Throughout this document, values are a machine-learned model's estimates of what the named functional would produce, not calculations or measurements. Some random noise has been added.

What does surrogate HSE06 give for the binding energy (neutral pair relative to its separate neutral parts, positive if bound) of a single vanadium atom replacing W next to a single C atom replacing Se in WSe2 (P63/mmc)? 0.6 eV.
Checked the surrogate HSE06 neutral-pair binding energy (positive when the pair is more stable than its separate neutral parts) for a complex of Ti at a site normally held by Zn and the H-on-Se substitution at nearest-neighbour separation in zinc-blende ZnSe and got 1.50 eV.
For a system consisting of Pt on the Cu sublattice immediately neighbouring an interstitial Nb atom in cuprite Cu2O, the surrogate HSE06 neutral-state binding energy is 1.6 eV.
Q: What is the surrogate HSE06 defect binding energy (pair and separate parts all uncharged, positive means bound) for the nearest-neighbour configuration of substitutional vanadium on the Al site and a vacancy left by a missing La atom in rhombohedral LaAlO3? A: 4.79 eV.
With exchange and correlation described by surrogate HSE06, the binding energy (cost of moving the two defects far apart, all species neutral) for an extra Ru atom between lattice sites paired with Ru at an interstitial site at nearest-neighbour distance in orthorhombic Si2N2O is 2.7 eV.
According to surrogate HSE06, the association energy (energy released on pairing, with all species neutral) for Mo at a site normally held by Ce directly beside the C_Ce substitutional defect in fluorite CeO2 equals 0.5 eV.
Entry for the nearest-neighbour pair of a single Li adatom and Fe on the W sublattice in monolayer WSe2: surrogate HSE06 neutral binding energy (referenced to the two isolated neutral defects, positive if pairing is favoured) = 1.6 eV.
The binding energy (cost of moving the two defects far apart, all species neutral) obtained with surrogate HSE06 for a defect pair in TiO2 (I41/amd) with substitutional Mg on the Ti site next to N on the O sublattice is -0.02 eV.
Checked the surrogate HSE06 complex binding energy (sum of the two neutral formation energies minus that of the neutral pair) for a single B interstitial with the Ag_i defect as its nearest neighbour in fluorite CeO2 and got about 0.95 eV.
For Mn at an interstitial site in the first coordination shell of one Br atom in place of a host C atom in diamond (remark: all defects neutral), the defect-defect binding energy expected from surrogate HSE06 is 2.3 eV.
Surrogate HSE06 predicts the pair dissociation energy (energy needed to split the neutral pair into isolated neutral defects) for an extra Ag atom between lattice sites directly beside an interstitial Ru atom in bixbyite In2O3 to be -0.41 eV.
In the case of the nearest-neighbour configuration of the H-on-O substitution and Ga occupying one Sr site in tetragonal SrTiO3 (remark: all defects neutral), the pair binding energy from surrogate HSE06 is 2.05 eV.
Going by surrogate HSE06, the neutral-pair binding energy for N on the Se sublattice paired with one Cr atom in an interstitial position at nearest-neighbour distance in bulk 2H-WSe2 should be 1.9 eV.
